Estimated by a model fitted to DFT

Calculations on Se on O's site next to interstitial O in α-quartz SiO2 (P3221) with ML-predicted HSE06 yield an E_bind for neutral defects (energy cost of separating the pair) of 2.48 eV.

With ML-estimated HSE06, we obtain for N at an interstitial site adjacent to F at an interstitial site in 4H-SiC (P63mc, hexagonal) an E_bind for neutral defects (energy cost of separating the pair) of 2.77 eV.

Calculations on Na at an interstitial site adjacent to an Al substitutional in diamond cubic Si (Fd-3m, cubic) with ML-HSE06 yield an E_bind for neutral defects (energy cost of separating the pair) of 1.71 eV.

With surrogate HSE06, we obtain for Hf on Zr's site next to W on Zr's site in monoclinic ZrO2 (P21/c) an E_bind for Hf_{Zr}^0 + W_{Zr}^+ -> (Hf_{Zr}–W_{Zr})^+ (energy cost of separating the pair) of 0.03 eV.

With ML-estimated HSE06, we obtain for C at an interstitial site adjacent to an O antisite on the Al site in alpha-Al2O3 an E_bind for O_{Al}^- + C_{i}^0 -> (O_{Al}–C_{i})^- (energy cost of separating the pair) of 4.63 eV.

Calculations on a vacant Hf site adjacent to O-site Si in baddeleyite-type HfO2 with estimated HSE06 yield an E_bind for neutral defects (energy cost of separating the pair) of 9.44 eV.